# Learned estimates of DFT results for possibly hypothetical materials

Task: estimate the ML-r²SCAN+rVV10 result for Fm-3m Pd(110) on Pnma MoGe2(100) (remark: this method failed a lab check).
Answer: ideal work of separation (W_sep) 4.1 J/m^2

Task: estimate the ML-r²SCAN+rVV10 result for TaZrBaOx glass (Ta:Zr:Ba = 84:12:4) (remark: a learned potential made the glass).
Answer: per-atom formation energy -3.1 eV per atom

Q: What does ML-r²SCAN+rVV10 with HSE06 band edges give for P63/mmc WSe2(0001) on P42/mnm ZnF2(110)?
A: The valence band offset of the film with respect to the substrate is 5.1 eV.

Q: What does ML-r²SCAN+rVV10 give for I4/mmm Sr4As2O(001) on Fm-3m NbN(100) (remark: this method failed a lab check)?
A: The ideal work of separation (W_sep) is 0.9 J/m^2.

Task: estimate the ML-HSE06 + spin-orbit coupling result for the interface of In0.1875Ga0.8125As0.5625P0.4375 with AlP, strained to GaAs (001) (remark: this method failed a lab check).
Answer: valence band offset of the first layer with respect to the second layer 0.7 eV

Q: What does ML-HSEsol give for HgMg2Tb2S6 in Pbcn?
A: The heat of formation is -1.6 eV per atom.

Task: estimate the ML-r²SCAN+rVV10 result for Ti0.68Al0.32Ox glass (remark: a learned potential made the glass).
Answer: per-atom formation energy -3.3 eV per atom

Task: estimate the ML-DFT-r2SCAN result for Y8P3OSe4 in R-3m.
Answer: plasma frequency 3.3 eV

Task: estimate the ML-r²SCAN+rVV10 result for monolayer phosphorene/TaN(100).
Answer: energy per unit area to separate the interface into unrelaxed slabs 3.0 J/m^2

Q: What does ML-RPBE give for the (111) surface of Nb3Cr3Y in Fd-3m?
A: The adsorption energy of atomic hydrogen at the GGA-RPBE level is -0.9 eV.

Task: estimate the ML-r²SCAN+rVV10 with HSE06 band edges result for monolayer SnO/CoSi2(111) (remark: this method failed a lab check).
Answer: n-SBH 1.6 eV

Q: What does ML-DFT-HSE06 give for Na3AsSe3 in P2_13?
A: The estimated E_gap is 2.8 eV.